Learned estimates of DFT results for materials that may not exist (not calculations)

With ML-r²SCAN+rVV10 with HSE06 band edges, we obtain for a selenium-on-aluminum antisite defect in silver aluminum selenide (AgAlSe2) [No. 162] (remark: further charges may be stable) a (+1/0) thermodynamic transition level above the valence band edge of 0.49 eV.
With ML-DD-RSH-CAM, we obtain for nickel on the carbon site in LiN13C2 [No. 74] (remark: further charges may be stable) a (+1/0) thermodynamic transition level above the valence band edge of 1.88 eV.
With ML-DD-RSH-CAM, we obtain for lead on the tin site in RaAl3In9SnN14 [No. 122] (remark: further charges may be stable) a (+1/0) thermodynamic transition level above the valence band edge of 0.35 eV.
With ML-r²SCAN+rVV10 with HSE06 band edges, we obtain for a gallium-on-selenium antisite defect in silver gallium selenide (AgGaSe2) [No. 122] (remark: further charges may be stable) a (+1/0) thermodynamic transition level above the valence band edge of 0.78 eV.